Estimated by a model fitted to DFT

Cu(i) migration in AlAs (aluminum arsenide) [F-43m] (zinc-blende, neutral charge state) was studied in ML-predicted HSE, where its migration barrier equals 0.39 eV.
Vacancy-assisted diffusion of substitutional chromium on silicon sites in SiC (silicon carbide) [F-43m] (3C, 3+ charge state) was studied in estimated r²SCAN, where its migration barrier equals 6.03 eV.
Vacancy-assisted diffusion of substitutional gold on nitrogen sites in TaN (tantalum mononitride) [P-6m2] (WC-type) was studied in ML-predicted r²SCAN, where its migration barrier equals 4.9 eV.
Hf(i) migration in Y2O3 (yttria) [Ia-3] (bixbyite, 2+ charge state) was studied in surrogate HSE, where its migration barrier equals 2.06 eV.
Ru(i) migration in ordered Si0.5Ge0.5 [F-43m] (ordered zinc-blende, 1+ charge state) was studied in surrogate r²SCAN, where its migration barrier equals 0.99 eV.
Vacancy-assisted diffusion of substitutional iron on silicon sites in Si (silicon) [Fd-3m] (diamond-cubic, 1+ charge state) was studied in surrogate HSE, where its migration barrier equals 1.44 eV.
Within ML-estimated r²SCAN, vacancy-assisted diffusion of substitutional arsenic on oxygen sites in La2O3 (lanthana) [P-3m1] (hexagonal, 1- charge state) is found to have a migration barrier of 2.81 eV.
Mo(i) migration in In2O3 (indium(III) oxide) [Ia-3] (bixbyite, 6+ charge state) was studied in ML-estimated HSE, where its migration barrier equals 1.82 eV.
Within surrogate r²SCAN, vacancy-assisted diffusion of substitutional bromine on nickel sites in NiSi (nickel monosilicide) [Pnma] (orthorhombic) is found to have a migration barrier of 2.28 eV.
N migration by the interstitial mechanism in Y3Al5O12 [Ia-3d] (garnet, charge -3) was studied in ML-r²SCAN, where its migration barrier equals 1.45 eV.
Within ML-HSE, W(i) migration in Al2O3 (aluminum oxide) [R-3c] (corundum, 6+ charge state) is found to have a migration barrier of 4.88 eV.
S migration by the interstitial mechanism in MgO [Fm-3m] (rock-salt, charge -2) was studied in surrogate HSE, where its migration barrier equals 1.66 eV.
Sn migration by the interstitial mechanism in Si2N2O [Cmc21] (orthorhombic, charge 0) was studied in ML-r²SCAN, where its migration barrier equals 0.86 eV.
Within estimated r²SCAN, vacancy-assisted diffusion of substitutional selenium on iridium sites in Ir (iridium) [Fm-3m] (fcc) is found to have a migration barrier of 2.07 eV.
Ca(i) migration in MoS2 (molybdenum disulphide) [P63/mmc] (bulk 2H, 2+ charge state) was studied in ML-r²SCAN, where its migration barrier equals 1.37 eV.
Ta(i) migration in Ge (germanium) [Fd-3m] (diamond-cubic, neutral charge state) was studied in surrogate r²SCAN, where its migration barrier equals 1.85 eV.
P migration by the interstitial mechanism in ZnO [P63mc] (wurtzite, charge +1) was studied in ML-estimated r²SCAN, where its migration barrier equals 1.09 eV.
Within surrogate r²SCAN, Ru migration by the interstitial mechanism in HfO2 [Pca21] (polar orthorhombic, charge 0) is found to have a migration barrier of 1.97 eV.
He migration by the interstitial mechanism in Nb [Im-3m] (bcc) was studied in ML-predicted r²SCAN, where its migration barrier equals 0.14 eV.
Within surrogate r²SCAN, Ba(i) migration in ordered Hf0.5Zr0.5O2 [Pc] (ordered ferroelectric, 2+ charge state) is found to have a migration barrier of 1.89 eV.
Within ML-estimated r²SCAN, Cu(i) migration in WSe2 (tungsten diselenide) [P63/mmc] (bulk 2H, 1+ charge state) is found to have a migration barrier of 0.62 eV.
Within ML-predicted r²SCAN, vacancy-assisted diffusion of substitutional sulfur on fluorine sites in CaF2 (calcium fluoride) [Fm-3m] (fluorite-type, neutral charge state) is found to have a migration barrier of 1.52 eV.
Be(i) migration in GaSb (gallium antimonide) [F-43m] (zinc-blende, 2+ charge state) was studied in surrogate r²SCAN, where its migration barrier equals 0.4 eV.
Within surrogate r²SCAN, Sr(i) migration in ZnSe (zinc(II) selenide) [F-43m] (zinc-blende, 2+ charge state) is found to have a migration barrier of 1.28 eV.
Within ML-predicted HSE, vacancy-assisted diffusion of substitutional fluorine on oxygen sites in BeO (beryllia) [P63mc] (wurtzite, 3+ charge state) is found to have a migration barrier of 2.06 eV.
Ta(i) migration in WS2 (tungsten disulphide) [P63/mmc] (bulk 2H, 3+ charge state) was studied in estimated r²SCAN, where its migration barrier equals 1.64 eV.
Si(i) migration in ordered In0.5Ga0.5As [P-4m2] (ordered zinc-blende, neutral charge state) was studied in ML-predicted r²SCAN, where its migration barrier equals 0.57 eV.
Within estimated r²SCAN, Ru(i) migration in BAs (boron arsenide) [F-43m] (zinc-blende, 1+ charge state) is found to have a migration barrier of 1.88 eV.
Vacancy-assisted diffusion of substitutional iodine on tungsten sites in W (tungsten) [Im-3m] (bcc) was studied in surrogate r²SCAN, where its migration barrier equals 2.17 eV.
N migration by the interstitial mechanism in LiTaO3 [R3c] (rhombohedral, charge +1) was studied in ML-predicted HSE, where its migration barrier equals 1.5 eV.
F migration by the interstitial mechanism in TiO2 [I41/amd] (anatase, charge +1) was studied in ML-r²SCAN, where its migration barrier equals 1.51 eV.
Vacancy-assisted diffusion of substitutional hafnium on cadmium sites in CdTe (cadmium telluride) [F-43m] (zinc-blende, neutral charge state) was studied in ML-estimated r²SCAN, where its migration barrier equals 1.4 eV.